Wherever a method is named below, the value is a machine-learned estimate of what it would give, not a calculation or measurement. Some random noise has been added.

Turning to the Niᵢ–Ni_Si pair in diamond cubic Si (Fd3̄m), the ML-HSE06 E_bind (energy cost of separating the pair) for neutral defects amounts to about 1.3 eV.
The ML-HSE06 result for the E_b (neutral pair from neutral constituents, isolated defects minus complex) of a nearest-neighbor As_Ge–Cr_i pair in zinc-blende SiGe (modeled as an ordered alloy) is about 0.5 eV.
System: the complex formed by an interstitial Sc atom and substitutional Mo in Si-I; functional: ML-HSE06; binding energy (positive if they attract) (between neutral defects): about 2.2 eV.
Using ML-HSE06, we find that the pair binding energy for neutral defects (> 0 is attractive) for Ba on Ge's site next to Zn on Si's site in zinc-blende SiGe (F-43m, an ordered alloy) is about 1.32 eV.
Evaluating the binding energy (positive if they attract) (between neutral defects) for the Li_Si–Mg_Si pair in diamond cubic Si (Fd-3m, #227) with ML-HSE06 gives 2.4 eV.
Within the ML-HSE06 approximation, the binding energy of the complex for neutral defects (> 0 is attractive) for a N-on-Ge substitution adjacent to an interstitial vanadium atom in zinc-blende Si₀.₅Ge₀.₅ (F-43m, cubic, long-range-ordered alloy) takes the value 2.6 eV.
For Na on Ge's site next to Na on Ge's site in diamond-cubic Ge (Fd-3m), ML-HSE06 gives the E$_{bind}$ (neutral pair from neutral constituents, isolated defects minus complex) as 2.5 eV.
For C on Ge's site next to interstitial Mn in diamond-cubic Ge (Fd-3m), ML-HSE06 gives the E_b for neutral defects (isolated defects minus complex) as 1.9 eV.
At the ML-HSE06 level, the stepwise interstitial binding energy for a dopant-vacancy complex of composition P2V in diamond cubic Si (Fd-3m) with one Ni atom in an interstitial position attached (remark: all defects neutral) is about 3.9 eV.
Method: ML-HSE06; property: association energy (positive = bound) for neutral defects; structure: a pair made of Ta at an interstitial site and Cr on a lattice site in Si-I; value: 2.6 eV.
When a vacancy of Ge next to Mn on Ge's site in zinc-blende SiGe (F-43m, an ordered alloy) is treated with ML-HSE06, the E_bind (neutral pair from neutral constituents, energy released on pairing) is 0.5 eV.
Note on the W-Bi pair (W_Si–Bi_Ge) in zinc-blende Si0.5Ge0.5 (an ordered alloy): binding energy (positive if they attract) (between neutral defects) with ML-HSE06 is 1.0 eV.
The predicted binding energy (positive if they attract) (between neutral defects) for a bromine-on-germanium substitution next to an interstitial manganese atom in zinc-blende SiGe (F-43m, No. 216, ordered alloy), using ML-HSE06, is about 2.0 eV.
If ML-HSE06 is used for a vacancy with four Te on neighbouring lattice sites in diamond-cubic Ge (Fd-3m) with one Ag atom in an interstitial position attached, the resulting trap binding energy (last interstitial only, all species neutral, positive if trapped) is 1.3 eV.
Checked the ML-HSE06 trapping energy (energy released when the neutral cluster binds one more neutral interstitial) for the complex formed when the N interstitial joins the dopant-decorated vacancy C4V in α-germanium and got about 3.2 eV.
Density functional theory with ML-HSE06 puts the total vacancy-dopant binding energy for the BeN2V complex in diamond cubic Si (remark: all defects neutral) at about 6.2 eV.
[ML-HSE06] The binding energy of the complex (neutral defects, isolated defects minus complex) for a substitutional Fe impurity at the Si site adjacent to a substitutional Cr impurity at the Si site in zincblende Si0.5Ge0.5 (an ordered alloy) is 0.5 eV.
As for the vacancy-centred Be2TeV cluster in diamond-cubic germanium, the total complex binding energy (summed formation energies of the neutral constituents minus that of the neutral cluster) with ML-HSE06 comes out at 4.01 eV.
